These notes report only estimates from a machine-learned model of what the named methods would give, not calculations or measurements. Some random noise has been added.

According to ML-predicted HSE06, the binding energy E<sub>b</sub> (isolated defects minus complex) for neutral pair from neutral constituents for the La-Ta pair (La<sub>Ge</sub>–Ta<sub>i</sub>) in zinc-blende Si<sub>0.5</sub>Ge<sub>0.5</sub> (ordered alloy structure) equals 2.4 eV.
Method: ML-predicted HSE06; property: total neutral-cluster binding energy; structure: a monovacancy with one Mg and three Se substituted in its first shell in Si; value: about 9.8 eV.
The ML-predicted HSE06 number for the binding energy (positive if they attract) (between neutral defects) of the Sb-C pair (Sb_Si–C_i) in Si is about 1.0 eV.
The ML-predicted HSE06 functional places the stepwise interstitial binding energy for a single Zr interstitial held at the S3V cluster in α-Ge (remark: all defects neutral) at 2.86 eV.
In the ML-predicted HSE06 description of Br_{Si}-Ga_{Ge} in zinc-blende SiGe (F-43m, an ordered alloy), the binding energy of the complex (neutral defects, positive if bound) is 2.1 eV.
Estimated binding energy (positive if they attract) (between neutral defects) for substitutional Hf on the Ge site complexed with interstitial C in zinc blende SiGe (an ordered alloy) (ML-predicted HSE06): 2.75 eV.
The table lists the ML-predicted HSE06 E_bind (> 0 is attractive) for neutral defects for P on Ge's site next to interstitial Li in diamond-cubic Ge (Fd-3m) as 0.42 eV.
With ML-predicted HSE06, the binding energy (positive if they attract) (between neutral defects) for S at a substitutional site next to the Nb interstitial in silicon-I is about 1.3 eV.
